## monoclinic BiCu24As7S32 [No. 8]
ML-GW (G0W0 from HSE06) results
estimated band gap Eg: 0.59 eV

## cubic BBi2 [No. 225], (1 1 1) surface
ML-BEEF-vdW, on RPBE's structures results
energy of adsorption Ead of hydrogen at the BEEF-vdW level: 0.08 eV

## orthorhombic CaCu4S3 [No. 63], I on the S site (I_S)
ML-DD-RSH-CAM results
remark: further charges may be stable
trap level Et − Ev (+/0): 1.29 eV

## orthorhombic La3Hf2Zn3Ga12Re [No. 23]
ML-DFT (r2SCAN) results
ρ(300 K): 51 micro-ohm cm

## Ba5La6Cu2P5 [P-6m2]
ML-r2SCAN+rVV10 results
estimated band gap Eg: 0.00 eV

## tetragonal ordered ZnGe0.5Si0.5P2 [No. 82], Li on the Zn site (Li_Zn)
ML-hybrid DFT (HSE06) results
remark: further charges may be stable
trap level Et − Ev (0/-): 0.03 eV

## monoclinic Ga2V2O7 [No. 15], Ga on the vanadium site (Ga_V), in the growth that favours it most
ML-r2SCAN with HSE06 band edges results
remark: further charges may be stable
midgap formation energy: 1.35 eV

## BaPd6Ga12 [R-3m]
ML-DFT (r2SCAN) results
plasma energy ħω_p: 2.94 eV

## interface between Zr0.8Dy0.2O1.9 and SiGe
ML-r2SCAN with hybrid band edges results
remark: a learned potential made the glass; this method failed a lab check; 4f levels left out
conduction-band offset ΔEc (barrier for electrons): 1.66 eV

## film of hexagonal V2AlC(0001) on hexagonal InGaO3(10-12)
ML-r2SCAN+rVV10 results
remark: this method failed a lab check
interfacial work of separation: 3.82 J/m2

## TiGeO [C2/c], Ge and O on each other's sites, charge: 0
ML-DFT (r2SCAN) results
ΔE for site exchange of a nearby atom pair: 3.35 eV

## Tl solute in hcp Co at 600 K
ML-DFT (r2SCAN) results
grain boundary segregation free energy: -0.83 eV

## Pt4Sb [I4/m]
ML-DFT (r2SCAN) results
plasma energy ħω_p: 4.51 eV

## orthorhombic LiAcZr2N4 [No. 63], (1 3 1) surface
ML-DFT (r2SCAN) results
valence band maximum below the vacuum level: 3.42 eV

## monoclinic MgGe(PO4)2 [No. 12], (1 1 2) surface, from the bulk band edges
ML-hybrid DFT (HSE06) results
valence band maximum below the vacuum level: 9.59 eV

## hexagonal Dy3CoAlS7 [No. 173]
ML-r2SCAN+rVV10 results
shear modulus: 36.7 GPa

## tetragonal TiPd4Ge2 [No. 136], (2 2 1) surface
ML-DFT (r2SCAN) results
surface energy σ: 1.39 J/m2

## Ba3Al2P4 [Pnma], P on Al's site
ML-r2SCAN with HSE06 band edges results
remark: further charges may be stable
trap level Et − Ev (0/-): 1.53 eV

## Ni(111) on a PbWO4(001) substrate
ML-r2SCAN+rVV10 with HSE06 band edges results
Schottky barrier to the conduction band: 1.58 eV

## film of cubic LaZn(111) on cubic Ge(111)
ML-r2SCAN+rVV10 results
remark: this method failed a lab check
interfacial work of separation: 2.56 J/m2

## film of orthorhombic Sr2Ta2O7(010) on cubic ZnS(110)
ML-r2SCAN+rVV10 with HSE06 band edges results
VBO (film relative to the substrate): -2.28 eV

## fresnoite (Ba2TiSi2O8), Al on the Ti site (Al_Ti)
ML-r2SCAN with HSE06 band edges results
remark: further charges may be stable
trap level Et − Ev (0/-): 2.21 eV

## cubic ThTa26C27 [No. 225]
ML-DFT (r2SCAN) results
estimated band gap Eg: 0.00 eV

## Mg2Hf5N8 [P4/mmm], neutral N vacancy, N-rich
ML-DFT (r2SCAN) results
formation energy: 2.66 eV